ML estimates for real and hypothetical materials:

(0001)-oriented Ba$_3$CaO$_9$Pa$_2$ surface in P$\bar{3}$m1, trigonal / an ML model of the study of adsorption in HSE06 (starting from r2SCAN's structures) / ΔE_F* (HSE06) 0.08 eV
glassy tantalum zirconium niobium oxide (Zr/(Ta+Zr+Nb) = 0.33, Nb/(Ta+Zr+Nb) = 0.33) / ML-r2SCAN+rVV10 (remark: a learned potential made the glass) / Young's modulus 94 GPa
LaB3O6 in R3, (2-1-13) surface / ML-r2SCAN+U / surface energy γ 0.97 J/m2
Rb2AgNbO4 in Fddd, N on O's site / ML-r2SCAN+rVV10 with HSE06 band edges (remark: further charges may be stable) / (0/1−) charge transition level above the VBM 1.94 eV
N$_{27}$Th$_{26}$ in Fm$\bar{3}$m, cubic, neutral N vacancy, nitrogen-rich environment / ML-r2SCAN / energy of formation 3.69 eV
P63/mmc Zn(0001) on P6/mmm TaB2(0001) / ML-r2SCAN+rVV10 (remark: this method failed a lab check) / work of separation (WoS) 3.36 J/m2
Fm-3m GdSb(100) on Pmn21 Cu2MgSiS4(010) / ML-r2SCAN+rVV10 (remark: this method failed a lab check) / work of separation (WoS) 0.61 J/m2
glassy Sb-La-Ag-S (28 at.% La, 27 at.% Ag and 3 at.% S, balance Sb) / ML-r2SCAN (remark: a learned potential made the glass) / ε$_s$ 24.4
bilayer VPS$_3$ / ML-r2SCAN+rVV10 (remark: this method failed a lab check) / reversible work of separation per unit interface area 0.264 J/m2
TiB/Si(111) interface / ML-r2SCAN with HSE06 band edges (remark: this method failed a lab check) / E$_c$ − E$_F$ at the interface 0.39 eV
(210)-oriented Mo$_2$TiV surface in Fm$\bar{3}$m, cubic / ML-r2SCAN / workfunction 4.02 eV
Cd3SiAs2S2 in P-4m2 / ML-r2SCAN / shear elastic modulus 23.9 GPa